Learned estimates of DFT results for possibly hypothetical materials (not calculations).

PdZn₂ (space group Fm-3m) by ML-PBEsol => resistivity at 300 K 7.3 μΩ cm